Surrogate-model predictions for real and hypothetical materials (not simulated directly).

Calculations on FeNi (space group P4/mmm) with ML-r2SCAN yield an α<sub>V</sub>/3 at 300 K of 12.3 ×10⁻⁶ K⁻¹.
With ML-r2SCAN, quasi-harmonic to first order, we obtain for Ni4B6O13 (space group I-43m) a direction-averaged linear expansion coefficient α<sub>L</sub>(300 K) computed with the r2SCAN functional of 2.9 ×10⁻⁶ K⁻¹.
Calculations on NiGe<sub>4</sub> (space group P-3m1) with ML-r2SCAN yield an α<sub>V</sub>/3 at 300 K of 12.4 ×10⁻⁶ K⁻¹.
With ML-r2SCAN, we obtain for La<sub>2</sub>Ti<sub>3</sub>O<sub>9</sub> (space group P6<sub>3</sub>/m) an α<sub>V</sub>/3 at 300 K of 5.4 ×10⁻⁶ K⁻¹.
With ML-r2SCAN, we obtain for HfPd<sub>6</sub>Al<sub>5</sub> (space group Immm) an α<sub>V</sub>/3 at 300 K of 12.4 ×10⁻⁶ K⁻¹.
Calculations on Ta<sub>4</sub>Ca<sub>3</sub>Si<sub>2</sub>N<sub>6</sub> (space group R3c) with ML-r2SCAN, quasi-harmonic to first order yield a direction-averaged linear expansion coefficient α<sub>L</sub>(300 K) computed with the r2SCAN functional of 7.1 ×10⁻⁶ K⁻¹.
Calculations on InAl<sub>2</sub>N<sub>3</sub> (space group P6<sub>3</sub>/mcm) with ML-r2SCAN yield an α<sub>V</sub>/3 at 300 K of 4.1 ×10⁻⁶ K⁻¹.
With ML-r2SCAN+rVV10, we obtain for YAlSe<sub>3</sub> (space group Cmc2<sub>1</sub>) an α<sub>V</sub>/3 at 300 K of 9.5 ×10⁻⁶ K⁻¹.
Calculations on BaPd2As2 (space group P4/mmm) with ML-r2SCAN yield an α<sub>V</sub>/3 at 300 K of 16.9 ×10⁻⁶ K⁻¹.
With ML-r2SCAN, quasi-harmonic to first order, we obtain for TaFeAs (space group Pnma) a direction-averaged linear expansion coefficient α<sub>L</sub>(300 K) computed with the r2SCAN functional of 9.4 ×10⁻⁶ K⁻¹.
With ML-r2SCAN, quasi-harmonic to first order, we obtain for Ca<sub>2</sub>AgScSe<sub>4</sub> (space group P2/m) a direction-averaged linear expansion coefficient α<sub>L</sub>(300 K) computed with the r2SCAN functional of 17.7 ×10⁻⁶ K⁻¹.
Calculations on Na<sub>5</sub>Ru<sub>19</sub>P<sub>12</sub> (space group P-62m) with ML-r2SCAN, quasi-harmonic to first order yield a direction-averaged linear expansion coefficient α<sub>L</sub>(300 K) computed with the r2SCAN functional of 8.7 ×10⁻⁶ K⁻¹.
With ML-r2SCAN+rVV10, quasi-harmonic to first order, we obtain for Y<sub>4</sub>SiSe<sub>3</sub> (space group Pm-3m) a direction-averaged linear expansion coefficient α<sub>L</sub>(300 K) computed with the r2SCAN functional of 10.7 ×10⁻⁶ K⁻¹.
With ML-r2SCAN, quasi-harmonic to first order, we obtain for VPd6Te2 (space group I4mm) a direction-averaged linear expansion coefficient α<sub>L</sub>(300 K) computed with the r2SCAN functional of 14.6 ×10⁻⁶ K⁻¹.
With ML-r2SCAN, quasi-harmonic to first order, we obtain for Lu<sub>3</sub>InC (space group Cmce) a direction-averaged linear expansion coefficient α<sub>L</sub>(300 K) computed with the r2SCAN functional of 8.4 ×10⁻⁶ K⁻¹.
With ML-r2SCAN, quasi-harmonic to first order, we obtain for MgCo4B4 (space group P42/nmc) a direction-averaged linear expansion coefficient α<sub>L</sub>(300 K) computed with the r2SCAN functional of 8.4 ×10⁻⁶ K⁻¹.